Estimates, from a fitted model

# ML-estimated elastic constant C13 [GPa]; ML-estimated bulk modulus [gigapascals]
GaP₀.₉₂As₀.₀₈O₄ = 26.9, 41
Co₀.₉₇Pd₀.₀₃ = 119, 190
nickel(II) hydride (NiH₂) = 116, 140
Li₀.₉₂Na₀.₀₈NbO₃ = 67, 120
V₀.₆Nb₀.₄Si₂ = 75, 180
LaNi₂B₂N = 133, 180
CeFe₂Si₂ = 70, 110
SiB2 = 69, 170
CsYF₄ = 29.1, 42
GaN₀.₉₇O₀.₀₃ = 103, 200
TiFe3F12 = 28.4, 31
KNaSeO4 = 20.5, 31
Mg₀.₉₆Mn₀.₀₄O₂H₂ = 8.9, 41
B0.94Sc0.06N = 75, 160
S₅Ge₃ = 13.5, 17
Nd₂Be₂B₂PdO₁₀ = 102, 140
Ba₃SeF₁₂ = 25.3, 39
Ca₃In₃N₅ = 64, 110
Mn0.98Mg0.01Ca0.003Ba0.007CO3 = 75, 110
CrB₁.₈Ga₀.₂ = 94, 220